Estimates from a network trained on simulations for real and hypothetical materials (not first-principles results).

ML-DFT (r2SCAN) run on MgTeO4 (Cmcm), (112) surface, from the bulk band edges finished: electron affinity (EA) = 5.9 eV
ML-DFT (r2SCAN) run on Sr2(Te2O5)(TeO3) (P-1), (001) slab, from the bulk band edges finished: electron affinity (EA) = 2.0 eV
ML-r2SCAN+U run on BaSc2NiO5 (Immm), (100) surface, from the bulk band edges finished: electron affinity (EA) = 1.4 eV
ML-DFT (r2SCAN) run on Ba2Sr14Y5SbO26 (P-1), (111) slab, from the bulk band edges finished: electron affinity (EA) = 0.5 eV
ML-hybrid DFT (HSE06) run on MgZnSnO4 (Imma), (110) slab, from the bulk band edges finished: electron affinity (EA) = 3.5 eV
ML-r2SCAN+rVV10 run on Hg3BaS4 (I-42m), (110) slab, from the bulk band edges finished: electron affinity (EA) = 4.5 eV
ML-r2SCAN+rVV10 run on AGS (P3m1), (11-20) slab, from the bulk band edges finished: electron affinity (EA) = 4.8 eV
ML-r2SCAN+rVV10 run on LiLa3SnS7 (P63), (11-20) surface, from the bulk band edges finished: electron affinity (EA) = 2.3 eV
ML-r2SCAN+rVV10 run on C7H6NNaSe3S2 (P2_12_12_1), (012) slab, from the bulk band edges finished: electron affinity (EA) = 3.3 eV
ML-hybrid DFT (HSE06) run on BaZr4(SbO4)6 (R-3), (10-14) slab, from the bulk band edges finished: electron affinity (EA) = 3.1 eV
ML-hybrid DFT (HSE06) run on C7Cl6NNaO3S2 (P212121), (001) surface, from the bulk band edges finished: electron affinity (EA) = 3.3 eV
ML-hybrid DFT (HSE06) run on AgGaSSe (Cc), (11-1) slab, from the bulk band edges finished: electron affinity (EA) = 4.4 eV
ML-hybrid DFT (HSE06) run on Zn2Ge3O8 (C2/m), (100) slab, from the bulk band edges finished: electron affinity (EA) = 3.1 eV
ML-hybrid DFT (HSE06) run on Sr3NiRu2O9 (P6_3/mmc), (0001) slab, from the bulk band edges finished: electron affinity (EA) = 3.2 eV
ML-hybrid DFT (HSE06) run on Ca6FeN5 (P6_3/mcm), (10-12) slab, from the bulk band edges finished: electron affinity (EA) = 1.1 eV
ML-DFT (r2SCAN) run on MgAu2O4 (I4_1/a), (110) slab, from the bulk band edges finished: electron affinity (EA) = 4.9 eV